Compound; Functional; Interface energy [J/m²]
HfNi₂Ga/Ga₂AsSb(001) interface; ML-r2SCAN meta-GGA; 0.63
TiAl₃/c-BN(001) interface; ML-r2SCAN meta-GGA; 2.58
CaGe on β-Ga2O3(001); ML-r2SCAN meta-GGA; -2.37
V₄As₃/GaN(10-10) interface; ML-r2SCAN meta-GGA; 1.79
MoNi₃/Ge(110) interface; ML-r2SCAN meta-GGA; 0.60
TiSi₂/ZnTe(110) interface; ML-r2SCAN meta-GGA; 1.21
Y₃Si₅/6H-SiC(0001) interface; ML-r2SCAN meta-GGA; 1.66
Zr₅Si₃/AlGaN₂(10-10) interface; ML-r2SCAN meta-GGA; 0.75
PdAs₂/InAlP₂(110) interface; ML-r2SCAN meta-GGA; 0.85
Be₂Fe/AlGaAs₂(001) interface; ML-r2SCAN meta-GGA; 2.01
PdSn/InGaP₂(001) interface; ML-r2SCAN meta-GGA; 0.82
ScNi₂Ga/BAs(110) interface; ML-r2SCAN meta-GGA; 0.37